1. CsBiSe2 (space group I41/amd): ML-r²SCAN, of the electrons alone, at long wavelengths refractive index 3.0
2. Ce12Re5C15 (space group P-62m): ML-r2SCAN meta-GGA states at Fermi level with spin-orbit coupling 0.9 per eV per atom
3. Ca₂O₂In₃ (space group P312): ML-r2SCAN meta-GGA reflectance (550 nm) 54 %
4. AgTmGeO₄ (space group Pnma): ML-r2SCAN meta-GGA highest polar longitudinal frequency 841 cm-1
5. MgZn₄Te₅ (space group C2/m): ML-r²SCAN+rVV10 and r²SCAN hole Frohlich coupling 0.9
6. Ra2SnO2Se2 (space group I4/mmm): ML-r2SCAN meta-GGA density 7.4 g/cm³
7. K₂TlTiCl₆ (space group P1̄): ML-HSE06 hybrid DFT estimated band gap with spin-orbit coupling 2.7 eV
8. Ba₂SnO₄ (space group P4₁22): ML-r2SCAN meta-GGA largest longitudinal e 0.0 C/m²